1. Sr₂Cu₄GaSn₃ in P4̄m2, No. 115: ML-r²SCAN √⟨v_F²⟩ 7.76 ×10⁵ m/s
2. SrIr₂Si₂ in I4/mmm, No. 139: ML-r²SCAN K/G 1.27
3. magnesium diphosphate in C2/m, No. 12: ML-r²SCAN magnetic moment 0.000 μB per atom
4. monoclinic NbAs₂(001)/cubic Si(111) interface: ML-r2SCAN+rVV10 interfacial dipole -0.81 eV
5. Sc₃NiTl₃Ir₂ in P6̄2m, No. 189: ML-r²SCAN quasi-static Q_LSPR (−ε1/ε2) at 633 nm 0.00
6. ScAl₅In₆Ag₇Rh₁₄ in I4̄m2, No. 119: ML-r²SCAN maximum plasma energy ħω_p 4.59 eV
7. LiC₅H₃O₄N₂·H₂O in P1, No. 1: ML-r2SCAN+rVV10 elastic tensor component C13 18 GPa
8. Ta₂GeRh in P4/mmm, No. 123: ML-r²SCAN cohesive energy including spin-orbit coupling 6.42 eV/atom
9. hexagonal Ti₃AlC₂(0001)/tetragonal TaP(101) interface, lattice match 4: ML-r2SCAN+rVV10 Φ(Ti₃AlC₂) − Φ(TaP) -0.13 eV
10. weberite-type Ag₂MgInF₇: ML-r2SCAN+U shifted to the HSE06 gap estimated absorption onset relative to the band gap 1.035 eV
11. Ag₂Mn₃TiSe₈ in P2/m, No. 10: ML-r²SCAN Debye characteristic temperature 206 K
12. MnIr₂Ga₂Al₂ in P4mm, No. 99: ML-r²SCAN ρ 10.7 g/cm³
13. ScNb2Ru5Mn2 in Cmmm: ML-r²SCAN estimated band gap with SOC 0.00 eV
14. ZnTeS in Ibam, No. 72: ML-r²SCAN ρ 4.82 g/cm³
15. Cd₇SnTe₈ in Amm2, No. 38, Te on the Sn site (TeSn): ML-r2SCAN+rVV10 with HSE06 band edges (remark: further charges may be stable) charge-state transition level (-1/0) under the CBM 0.40 eV
16. ScTeO4 in C2/m: ML-PBEsol+U electronic polarizability 10.9 Å³ per formula unit